Machine-learning estimates, not calculations

beta-Si3N4 [No. 176], Sn substitutional on Si next to a Sn substitutional on Si | ML-predicted HSE | binding energy (positive if they attract) (Sn_Si(-2) + Sn_Si(-2) → Sn_Si–Sn_Si(-4)) -1.24 eV